## MgCr2Fe2Se4O15 (P21/c)
ML-DFT-HSE06 results
predicted energy band gap: 3.22 eV

## AsBiGe2Se6 (#146)
ML-DFT-HSE06 results
predicted energy band gap: 1.27 eV

## Hf4La3O24RbSb2W2 (#1)
ML-DFT-HSE06 results
predicted energy band gap: 4.17 eV

## AgSr2AlTe4 (silver strontium aluminum telluride) (#121)
ML-DFT-HSE06 results
predicted energy band gap: 2.01 eV

## F15O17Se8 (#1)
ML-DFT-HSE06 results
predicted energy band gap: 3.08 eV

## LaDySn2O7 (lanthanum dysprosium tin oxide) (#146)
ML-DFT-HSE06 results
remark: 4f levels left out
predicted energy band gap: 4.52 eV

## RbNa5AlAs3 (rubidium sodium aluminum arsenide) (#12)
ML-DFT-HSE06 results
predicted energy band gap: 1.20 eV

## Sc-Cu-Ru-Au compound Sc11Cu3Ru6Au2 (#123)
ML-DFT-HSE06 results
predicted energy band gap: 0.00 eV

## C10H8N2O3S (#2)
ML-DFT-HSE06 results
predicted energy band gap: 3.10 eV

## C6H18N2O6S2Zn (#15)
ML-DFT-HSE06 results
predicted energy band gap: 6.43 eV

## TlCu7O12 (Im-3)
ML-DFT-HSE06 results
predicted energy band gap: 1.39 eV

## Cr2H20C32SeSO12 (#11)
ML-DFT-HSE06 results
predicted energy band gap: 2.41 eV

## Sc4TcCl4 (scandium technetium chloride) (#15)
ML-DFT-HSE06 results
predicted energy band gap: 0.23 eV

## KBaSbO4 (Pna21)
ML-DFT-HSE06 results
predicted energy band gap: 4.69 eV

## CsNa4NpO6 (cesium sodium neptunium oxide) (#71)
ML-DFT-HSE06 results
predicted energy band gap: 3.15 eV

## ordered In0.8Ga0.2As (#44)
ML-DFT-HSE06 results
predicted energy band gap: 0.50 eV

## Sr6Ca2YO9 (strontium calcium yttrium oxide) (#162)
ML-DFT-HSE06 results
predicted energy band gap: 0.00 eV

## ordered Al0.75Ga0.25Au3O6 (#3)
ML-DFT-HSE06 results
predicted energy band gap: 2.49 eV

## BeAlSiO3N (P63/m)
ML-DFT-HSE06 results
predicted energy band gap: 6.10 eV

## NaLiTcF6 (P-31c)
ML-DFT-HSE06 results
predicted energy band gap: 4.55 eV

## K3TiZn7O10 (P2/m)
ML-DFT-HSE06 results
predicted energy band gap: 0.82 eV

## Tl2PtSnCl6 (R-3)
ML-DFT-HSE06 results
predicted energy band gap: 2.03 eV

## BeInN4SiTi (#15)
ML-DFT-HSE06 results
predicted energy band gap: 1.82 eV

## K7SrGd2B15O30 (R32)
ML-DFT-HSE06 results
predicted energy band gap: 6.05 eV

## LiGaCoHg2PdSe7 (P21/m)
ML-HSE06+D3 results
predicted energy band gap: 0.41 eV

## Tl3YS3 (P21/m)
ML-DFT-HSE06 results
predicted energy band gap: 1.56 eV

## Ge4In2O15ScY (#65)
ML-GW (G₀W₀@r2SCAN) results
predicted energy band gap: 3.60 eV

## AuCoLaScSe5 (#139)
ML-DFT-HSE06 results
predicted energy band gap: 0.00 eV

## B3F4Mg20O36Y9 (#14)
an ML model of an optimally tuned hybrid with spin-orbit coupling results
predicted energy band gap: 7.28 eV

## KMo2O5 (potassium molybdenum oxide) (#2)
ML-DFT-HSE06 results
predicted energy band gap: 0.81 eV

## Pd2S2Si (#189)
ML-DFT-HSE06 results
predicted energy band gap: 0.00 eV

## RaYb2CuO5 (radium ytterbium copper oxide) (#62)
ML-DFT-HSE06 results
predicted energy band gap: 3.69 eV